Estimates, from a fitted model

# ML-estimated elastic constant c44 [GPa]; ML-estimated Debye temperature θ_D [K]
Zn$_4$Fe | 53, 328
LaGe$_6$ | 36, 300
Mn$_{2.43}$Fe$_{0.47}$Sr$_{0.12}$Al$_{1.78}$V$_{0.2}$Si$_3$O$_{12}$ | 90, 692
SiS | 10, 334
Ga$_3$Ca (Pm$\bar{3}$m) | 38, 305
LaGa$_4$ | 45, 301
VC2 | 130, 899
RuMn$_2$S$_4$ | 43, 340
InAu | 32, 155
Co$_{0.4}$Cu$_{2.6}$NO$_{0.396}$ | 35, 301
K3Cr2AgO8 | 12, 257
Ir$_{0.03}$Pt$_{0.97}$O$_2$ | 100, 389
Pt$_6$Ce | 78, 258
NaCr2Ag3O8 | 14, 258
PdPrSi$_5$ | 52, 396
KCa2I4Br | 5.2, 128
SiTi$_3$ | 67, 436
ScB$_6$ | 34, 813
Ag$_{0.99}$Au$_{0.01}$ | 47, 224
Pt$_7$Gd$_2$ | 80, 243
In$_{0.85}$Ga$_{0.15}$As | 38, 251
HfSe$_2$O$_8$ | 43, 343
CdGeAl$_6$ | 27, 329
AsNi$_3$N | 51, 340
VHfZr | 28, 188
Cs$_3$AsSe$_3$ | 6.7, 120
ScVB3MoRu7 | 130, 448
AlP$_{0.98}$Si$_{0.02}$ | 66, 529
NiGe3 | 50, 358
TaNbMo | 54, 307
TaGdNa$_3$N$_3$O$_{13}$ | 20, 331
Cr6Ge | 110, 545